Estimates, from a fitted model

# ML-estimated forbidden gap [electronvolts]; ML-estimated thermal conductivity [W/mK]; ML-estimated volume per atom [Å³ per atom]
Ba<sub>0.97</sub>Ca<sub>0.03</sub>GaBO<sub>3</sub>F<sub>2</sub> | 6.16 3.03 12.41
InY<sub>3</sub>S<sub>6</sub> (Cmc2<sub>1</sub>, No. 36) | 2.47 1.72 23.2
Bi<sub>1.97</sub>Sb<sub>0.03</sub>Te<sub>3</sub> | 0.17 1.45 33.7
Ag<sub>2</sub>KTeS<sub>6</sub> | 2.04 0.53 24.7
KRbYb0.48Bi7.52Se13 | 0.55 0.52 29.8
Zn<sub>0.5</sub>Ga<sub>0.5</sub>P<sub>0.7</sub>S<sub>0.3</sub> | 2.38 12.2 19.86
Cu<sub>0.22</sub>Bi<sub>1.7</sub>Sc<sub>0.3</sub>Se<sub>3</sub> | 0.55 0.57 27.2
AgLaW<sub>2</sub>O<sub>8</sub> | 3.45 1.61 13.89
Lu2ZnTe4 | 0.97 1.30 31.1
K<sub>2</sub>SI<sub>6</sub> | 1.56 0.61 38.8
MgCsH<sub>3</sub> | 4.31 2.99 17.46
Cs<sub>2</sub>Re<sub>0.9</sub>Se<sub>0.1</sub>Cl<sub>6</sub> | 1.79 0.62 30.3
Ce0.8La3.2Se3O4 | 1.51 2.22 20.8
Sn<sub>1.01</sub>Bi<sub>0.01</sub>Ga<sub>0.01</sub>Te<sub>0.1</sub>S<sub>0.9</sub> | 0.99 0.78 25.7
MnSe<sub>0.95</sub>O<sub>0.05</sub> | 2.91 3.37 23.7
Li<sub>2</sub>Ge<sub>4</sub>S<sub>9</sub> | 3.05 2.79 22.2
Si<sub>0.01</sub>Pb<sub>0.99</sub>Se | 0.25 1.64 28.7
Ti<sub>9</sub>Li<sub>6</sub>TeO<sub>23</sub> | 3.33 2.26 10.93
ZrS<sub>1.48</sub>Te<sub>0.52</sub> | 0.88 3.65 24.7
CsTlTeO<sub>3</sub> | 3.24 0.71 23.3
LiSn<sub>2</sub>N<sub>2.97</sub>O<sub>0.03</sub> | 2.06 18.1 13.04
SnO0.01S0.99 | 1.11 1.38 24.4
ZrO1.9Te0.1 | 4.01 4.48 12.28
Ge<sub>2</sub>C | 1.58 70 14.89
In<sub>2</sub>SiAg<sub>2</sub>S<sub>6</sub> | 2.41 0.72 22.4
CaLa<sub>2</sub>O<sub>4</sub> (Fd-3m, No. 227) | 5.17 2.53 16.22
Rb<sub>1.88</sub>Cs<sub>0.12</sub>NaTmCl<sub>6</sub> | 6.87 0.86 29.6
Ru<sub>2</sub>Sr<sub>3</sub>O<sub>5</sub>F<sub>4</sub> (I4/mmm, No. 139) | 0.97 2.06 13.43
BaAg<sub>0.97</sub>Li<sub>0.03</sub>B<sub>3</sub>S<sub>6</sub> | 2.82 1.15 21.7
Pbam Tl4SnI6 | 2.11 0.273 39.1
Be2(AlO3)(OH)·H2O | 7.72 5.6 7.75
Al<sub>3</sub>YbSe<sub>6</sub> | 2.04 1.22 25.1